Approximate values from a learned model for possibly hypothetical materials.

Calculations on one silicon and one indium atom with their lattice sites swapped in In10Si3Sn2S5 [I-42d, #122] (charge: 0) with ML-r2SCAN+rVV10 yield an energy to exchange two nearby atoms of 1.04 eV.
With ML-B3LYP, we obtain for Pb15ThMg16O48 [R3] a formation energy of -1.79 eV per atom.